These calculated values have been blurred a little, so none is exact

| crystal | symmetry | case | theory | remark | charge-state transition level (2-/3-) referenced to the VBM [eV] |
|---|---|---|---|---|---|
| monoclinic hafnium oxide | #14 | Sc replacing Hf neighboring Si replacing Hf | approximate HSE06 | some electrons of Sc_Hf–Si_Hf(-3) may be the host's own | 5.06 |